These calculated values have been blurred a little, so none is exact

monoclinic InGaZnO₄ (IGZO) (P2/m), Sn replacing In complexed with Al replacing Ga, ordered arrangement of the alloy atoms by approximate HSE06 hybrid DFT -> binding energy Eb for Fermi energy at the valence band edge (isolated defects minus complex) -0.12 eV
bixbyite In2O3 (Ia-3), Si on In's site next to Ti on In's site by approximate HSE06 hybrid DFT -> triple donor level (2+/3+) above Ev -0.15 eV
rutile (titanium dioxide), titanium–oxygen divacancy by approximate HSE06 hybrid DFT (remark: sensitive to the host's soft mode; the host may rearrange around v_O–v_Ti(+1)) -> transition level (2-/+) above Ev 1.5 eV
monoclinic Ga₂O₃ (gallium oxide) (C2/m), vacancy-mediated F diffusion on the O sublattice, β-phase, +3 charge state by approximate HSE06 hybrid DFT (remark: The guest and the vacancy have formal charges of one sign, so they may repel, and be kept together only by the definition) -> migration barrier height along [0 1 0] 1.33 eV
HfZrO4 (Pc), Si on Hf's site next to interstitial H, an ordered alloy by approximate HSE06 hybrid DFT -> binding energy Eb for (Si_Hf–Hᵢ)• from Si_Hf× + Hᵢ• (isolated defects minus complex) 0.85 eV
Si (silicon), substitutional C complexed with substitutional As by approximate HSE06 hybrid DFT -> binding energy Eb for (As_Si–C_Si)• from As_Si• + C_Si× (isolated defects minus complex) -0.43 eV
4H-silicon carbide, S replacing C complexed with S replacing C by approximate HSE06 hybrid DFT (remark: S_C–S_C(+4) may not be converged) -> binding energy Eb for Fermi energy at mid-gap (isolated defects minus complex) -1.64 eV
ZnO (zinc oxide), S replacing O complexed with Cu replacing Zn by approximate HSE06 hybrid DFT (remark: Cu_Zn–S_O(+4) may not be converged; Cu_Zn–S_O can rearrange into a lower defect) -> transition level (2+/4+) above Ev 0.07 eV
monoclinic ZrO2 (P21/c), Ca on Zr's site next to Ti on Zr's site by approximate HSE06 hybrid DFT -> binding energy Eb for (Ca_Zr–Ti_Zr)′′ from Ca_Zr′′ + Ti_Zr× (isolated defects minus complex) 0.12 eV
orthorhombic Si₂N₂O (disilicon dinitride oxide) (Cmc2₁), O antisite on the N site complexed with a N antisite on the O site by approximate HSE06 hybrid DFT -> binding energy Eb for neutral pair from neutral constituents (isolated defects minus complex) 3.77 eV
hexagonal germanium dioxide, oxygen divacancy by approximate HSE06 hybrid DFT -> acceptor level (-/0) below Ec 0.59 eV
C (Fd-3m), As on C's site next to Be on C's site by approximate HSE06 hybrid DFT -> binding energy Eb for (As_C–Be_C)• from As_C• + Be_C× (isolated defects minus complex) 2.74 eV